Machine-learning estimates, not calculations

When Nb(110) on a Mo₂N(101) substrate is calculated with ML-r2SCAN+rVV10 (remark: this method has passed no lab check, and failed one on pairs that react), the work of separation is 4.7 J/m^2.
When a cubic RuTe₂(111)/hexagonal Al₅C₃N(0001) junction is calculated with ML-r2SCAN+rVV10, the work of separation is 0.6 J/m^2.
When a cubic antiperovskite Sr₃BiN(110)/orthorhombic ZnGeN₂(010) junction is calculated with ML-r2SCAN+rVV10, the work of separation is 1.4 J/m^2.
When Sc(0001) on a GaN(10−10) substrate is calculated with ML-r2SCAN+rVV10 (remark: this method failed its lab check), the work of separation is 3.1 J/m^2.
When Pmc21 ScAlN2(100) [wurtzite (11-20)] on Cmce LaOS(110) is calculated with ML-r2SCAN+rVV10, the work of separation is 1.1 J/m^2.
When Cu3Au(111) on V-ended V3Si(001) (A15 structure) is calculated with ML-r2SCAN+rVV10 (remark: this method has passed no lab check, and failed one on pairs that react), the work of separation is 3.7 J/m^2.
When a tetragonal NbP(001)/tetragonal Hf₂Si(211) junction is calculated with ML-r2SCAN+rVV10, the work of separation is 4 J/m^2.
When Sc(0001) on HfO2(101) (tetragonal zirconia structure) is calculated with ML-r2SCAN+rVV10 (remark: this method failed a lab check: a work of adhesion's change between two substrates), the work of separation is 2.2 J/m^2.
When a cubic HfN(100)/orthorhombic Sb₂S₃(100) junction is calculated with ML-r2SCAN+rVV10 (remark: this method failed a lab check: work of separation), the work of separation is 1.5 J/m^2.
We ran ML-r2SCAN+rVV10 on a rhombohedral NaRhO₂(0001)/rhombohedral Ca₂Pt₃O₈(0001) junction and found that its work of separation is 1.9 J/m^2.
We ran ML-r2SCAN+rVV10 on Fd-3m ZrW2(100) on C2/m Ni3Sn4(001) and found that its work of separation is 3.4 J/m^2.
When an orthorhombic Ru₅Si₃(010)/cubic SrO(100) junction is calculated with ML-r2SCAN+rVV10 (remark: this method failed a lab check: work of separation), the work of separation is 1.2 J/m^2.
We ran ML-r2SCAN+rVV10 on a β-Ta₂N(10-10)/hcp Er(10-10) junction and found that its work of separation is 3.5 J/m^2.
We ran ML-r2SCAN+rVV10 on R-3c LaAlO3(01-12) on F-43m CuCl(100) and found that its work of separation is 1.5 J/m^2.
When a tetragonal Sn(110)/orthorhombic InSbS₃(001) junction is calculated with ML-r2SCAN+rVV10 (remark: this method failed a lab check: work of separation), the work of separation is 0.5 J/m^2.
When Fd-3m YPt2(110) on Pm-3m HfIr3(100) is calculated with ML-r2SCAN+rVV10, the work of separation is 4 J/m^2.
When AgMg(110) on V-ended VB2(0001) (aluminium diboride structure) is calculated with ML-r2SCAN+rVV10 (remark: this method has passed no lab check, and failed one on pairs that react), the work of separation is 3.2 J/m^2.
When a H-phase Ti₂AlN(0001)/4H SiC(0001)A junction is calculated with ML-r2SCAN+rVV10 (remark: this method failed a lab check: work of separation), the work of separation is 5.5 J/m^2.
We ran ML-r2SCAN+rVV10 on a cubic MgAu(110)/cubic La(110) junction and found that its work of separation is 1.8 J/m^2.
We ran ML-r2SCAN+rVV10 on P-31c Ti3O(0001) on Pm-3m MgPd(100) and found that its work of separation is 4.3 J/m^2.
We ran ML-r2SCAN+rVV10 on a rhombohedral Y₂C(0001)/cubic ScPd₃(111) junction and found that its work of separation is 3.1 J/m^2.
We ran ML-r2SCAN+rVV10 on Pm-3n V3Sb(100) on Pm-3m TmAu(100) and found that its work of separation is 3.3 J/m^2.
When Zn(0001) on a Ca-terminated CaTiO₃(010) substrate is calculated with ML-r2SCAN+rVV10 (remark: this method failed a lab check: a work of adhesion's change between two substrates), the work of separation is 0.7 J/m^2.
When an orthorhombic MoGe₂(100)/cubic LuPd(100) junction is calculated with ML-r2SCAN+rVV10, the work of separation is 3.6 J/m^2.